So the ML-estimated direct gap of Be2VAs2 is 0.22 electronvolts.